Properties predicted by machine learning for possibly hypothetical materials (not simulated directly)

Task: estimate the ML-DFT (r2SCAN) result for Li₃La₂BiSe₆ (space group #13).
Answer: hole mass 0.88 m₀

Task: estimate the ML-DFT (r2SCAN) result for the (001) facet of stannite-type CuZn₂GaS₄.
Answer: ionisation energy 5.07 eV